Estimated by a model fitted to DFT

## Y3Al5O12 in Ia-3d, Ga(i) [+1], garnet
ML-predicted r2SCAN results
migration energy: 0.66 eV

## ZrO2, Co_int^+3, monoclinic
ML-HSE06 results
kinetic barrier to long-range diffusion: 3.18 eV